A fitted model's guesses for known or invented materials

crystal  space group  theory  result
SrBiO3  Imma  ML-r²SCAN  imaginary dielectric function ε2(633 nm) 0.3
Al1 P3 Zn1  Pnn2, orthorhombic  ML-r2SCAN shifted to the HSE06 gap  refractive index at a wavelength of 589 nm 3.29
Fm-3m Pt(111) on Fm-3m MgO(100), fit 2  -  ML-r2SCAN+rVV10  minimum interfacial distance 2.44 Å
Ca4 Cr4 Mn1 N2 O20  P-1, triclinic  ML-r2SCAN+U  logarithmic volume derivative of the magnetic moment 0.10